Approximate values: calculated results with some random noise added.

With approximate dielectric-dependent hybrid + spin-orbit coupling, the band offset VBM(β-Al1.25In0.25Ga0.5O3) − VBM(β-Al0.5Ga1.5O3) for β-Al1.25In0.25Ga0.5O3/β-Al0.5Ga1.5O3 on β-Al1.25In0.25Ga0.5O3(−201) (remark: this method failed a lab check: barrier for holes) is 0.0 eV.
For an amorphous Ti0.50Ge0.50 contact on Ge (sample 2) with Se in place of the Ge atom at site 7 in the film (adjacent to 4 Ti and 1 Ge), the change in n-type Schottky barrier height expected from approximate HSE06 + spin-orbit coupling is 0.2 eV.
Within the approximate r²SCAN approximation, the substitutional impurity energy in the bulk of the germanium, referenced to the principal interfacial site for N in place of Ge or Si at the interface of Ge on Si(001) (1.69×10¹⁴ per cm²) (remark: another sort of site lies lower) takes the value about 0.45 eV.
For reference, the approximate HSE06 highest transition-state energy among solute hops for Cl migration by the vacancy mechanism in Sc2O3 (Ia-3, bixbyite, on O's site, paired with a vacancy of O, charge +1) (remark: At the lowest form or the saddle a carrier is only weakly bound, and spreads over much of the supercell) is 1.75 eV.
When F on C's site next to a vacancy of Si in 4H-SiC (P63mc) (remark: v_Si can rearrange into a lower defect) is treated with approximate HSE06, the E_bind (positive means attraction) for F_C^+2 + Vac_Si^0 -> (F_C–Vac_Si)^+2 is about 4.03 eV.
If you need the highest transition-state energy among solute hops for Vac_Ta-mediated Nb_Ta diffusion in bcc Ta, approximate r²SCAN gives 0.1 eV.
Method: approximate r²SCAN; property: band line-up shift (GaP minus Si); structure: the GaP/Si(001) heterojunction with Ge replacing an interfacial Si atom (0.84×10¹⁴ atoms/cm²); value: -0.01 eV.
In this work, the E_bind (positive means attraction) for neutral pair from neutral constituents for a B–vacancy defect pair (B_Si–Vac_Si) in 4H-SiC (remark: B_Si–v_Si(0) can rearrange into a lower defect; B_Si–v_Si can rearrange into a lower defect; v_Si can rearrange into a lower defect) at the approximate HSE06 level is 0.95 eV.
Applied to Ir Σ27(115) with B_i at site 1, S_Ir at the loose GB site and Si_Ir at the tight GB site, approximate LDA (VASP, on a learned potential's structure, mesh ang: 32) gives the E_seg per defect as about -1.4 eV.
